Within ML-HSE06, the (110) surface of Cs2SnTe4 in C2/m (from the bulk band edges) is found to have an ionization energy of 4.3 eV.